ML-r2SCAN predicts that the (001) surface of K2MgO2 (I4/mmm) (from the bulk band edges) has a VBM depth below vacuum of 2.52 eV.

ML-r²SCAN+rVV10 predicts that (C8H14N2)Cl2 (P-1) has an electron band mass of 3.6 m_e.

ML-r²SCAN+U predicts that monoclinic Mo3Ca2O10 (No. 12) has an electron band mass of 2.19 m_e.

ML-r²SCAN with HSE06's shift gives glassy Al0.52B0.42W0.06O1.59 (remark: a learned potential made the glass; this method failed a lab check) a predicted Tauc gap of 4.81 eV.